| formula | symmetry | case | theory | remark | result |
|---|---|---|---|---|---|
| RbZnInBr₆ | P312, trigonal | - | ML-r²SCAN+rVV10 | - | density 4.1 g/cm³ |
| calcium acid pyrophosphate (CaH₂P₂O₇) | C2/c, monoclinic | at 300 K | ML-r2SCAN | - | lattice thermal diffusivity α_L 1.4 mm²/s |
| NF₂ | Pnma, orthorhombic | - | ML-HSE06+D3 | - | magnetic moment per atom 0.00 μB per atom |
| Ca₃AlAg₇S₈ | R-3m, rhombohedral | - | ML-r2SCAN | - | valence-band Fröhlich constant 1.8 |
| Mg2SnO4 | Pbam | at 300 K | ML-r2SCAN | - | median group velocity v_g of the heat carriers 4.0 km/s |
| amorphous 85.1SnO₂·9.2Ga₂O₃·5.7In₂O₃ | - | - | ML-r²SCAN+rVV10 | a learned potential made the glass | average cation coordination number 5.7 |
| CsRb₂Sc₂BiTe₆ | C2/c, monoclinic | - | ML-r²SCAN+rVV10 | - | formation energy E_f calculated with spin–orbit coupling (SOC) -1.2 eV atom⁻¹ |
| Hf36ZrO17N18 | P-6m2 | - | ML-r2SCAN | - | energy of cohesion 7.4 eV atom⁻¹ |
| CaAgScTe₃ | P2₁/m, monoclinic | - | ML-r²SCAN and r²SCAN+rVV10 | - | optical polarizability 30 Å³ per formula unit |
| Sc₆ZnAl₃ | I4/mmm, tetragonal | - | ML-r2SCAN | - | elastic modulus 112 GPa |
| La3HfZr2O9F3 | I4/mmm | - | ML-HSE06 | - | predicted minimum direct band gap 5.4 eV |
| PdCuRh₃ | P3m1, trigonal | - | ML-r2SCAN | - | reflectivity for light of wavelength 633 nm 78 % |